Ga9As8N(1 0 2) [P1] was studied in ML-r²SCAN, where its WF equals 4.97 eV.